Surrogate-model predictions

surrogate DFT-HSE06 predicts that a defect pair of sulfur at the oxygen position and selenium at the oxygen position (S_{O}–Se_{O}) in β-gallium oxide has a binding energy (positive if they attract) (S_O(+2) + Se_O(+2) → S_O–Se_O(+4)) of -0.14 eV.
ML-predicted DFT-HSE06 predicts that F on N's site next to Mo on Ga's site in wurtzite GaN in P63mc (remark: shallow levels aren't counted) has a transition level above valence band (+2/+1) of 2.37 eV.
estimated DFT-HSE06 predicts that a defect pair of chlorine at the oxygen position and an oxygen-on-aluminum antisite (Cl_{O}–O_{Al}) in sapphire (alumina) (remark: shallow levels aren't counted) has a transition level below conduction band (+2/+1) of 5.59 eV.
surrogate DFT-r2SCAN predicts that interstitial selenium diffusion in monoclinic zirconia (2+ charge state) has a migration barrier of 2.62 eV.
ML-DFT-HSE06 gives a defect pair of arsenic at the oxygen position and a hafnium vacancy (As_{O}–V_{Hf}) in m-hafnium oxide (remark: shallow levels aren't counted) a transition level above valence band (+3/+1) of 2.61 eV.
ML-predicted DFT-HSE06 gives Ge on Si's site next to interstitial Cr in 4H-SiC in P63mc a binding energy (positive if they attract) (Ge_Si(0) + Cr_i(-1) → Ge_Si–Cr_i(-1)) of -0.02 eV.
ML-DFT-HSE06 predicts that a vacancy of Si next to interstitial N in diamond cubic Si in Fd-3m has a binding energy (positive if they attract) (v_Si(0) + N_i(0) → v_Si–N_i(0)) of 2.83 eV.
ML-predicted DFT-HSE06 gives a defect pair of magnesium at a substitutional site and interstitial chlorine (Mg_{C}–Cl_{i}) in cubic carbon in Fd-3m, no. 227 a binding energy (positive if they attract) (Mg_C(-1) + Cl_i(+1) → Mg_C–Cl_i(0)) of 4.13 eV.
surrogate DFT-HSE06 predicts that a defect pair of calcium at the silicon position and zirconium at the silicon position (Ca_{Si}–Zr_{Si}) in alpha-quartz silica (remark: shallow levels aren't counted) has a transition level above valence band (-1/-2) of 3.52 eV.
estimated DFT-HSE06 predicts that a defect pair of lanthanum at the zinc position and sulfur at the oxygen position (La_{Zn}–S_{O}) in wurtzite zinc oxide has a binding energy (positive if they attract) (La_Zn(+1) + S_O(0) → La_Zn–S_O(+1)) of -0.16 eV.
ML-DFT-HSE06 gives Li on Zr's site next to interstitial N in HfZrO4 in Pc (an ordered alloy) a binding energy (positive if they attract) (Li_Zr(-3) + N_i(+1) → Li_Zr–N_i(-2)) of 1.52 eV.
estimated DFT-HSE06 predicts that the complex formed by a K-on-Ti substitution and a W-on-Ti substitution in anatase titanium dioxide has a binding energy (positive if they attract) (K_Ti(-3) + W_Ti(+2) → K_Ti–W_Ti(-1)) of 0.79 eV.
ML-predicted DFT-HSE06 gives P on Ge's site next to interstitial Li in diamond-cubic Ge in Fd-3m a binding energy (positive if they attract) (between neutral defects) of 0.02 eV.
surrogate DFT-HSE06 predicts that interstitial tantalum diffusion in wurtzite aluminum nitride (5+ charge state) has a migration barrier of 2.28 eV.